Estimates, from a fitted model

ML-estimated formation enthalpy [eV/atom]:
Na9Sr4Mg2B3H30 -0.40
cerium monocarbide (CeC) -0.47
hexagonal Zr0.8Ti0.2 (P6/mmm, #191) -0.07
Mn4Zn3F14 -2.82
Zr2Ta2O9 -3.44
ZnMn2Se5 -0.62
CdHWBrO3 -1.52
CaBr -1.89
CeSnO4 -2.86
Li2Zr2WBr6Cl8 -1.61
Cs2VAgSe4 -0.94
NaCuCl3 -1.29
GdClS -2.48
PtCo6 -0.06
GaSb4Se8 -0.34
Eu2Hf2O7 -3.71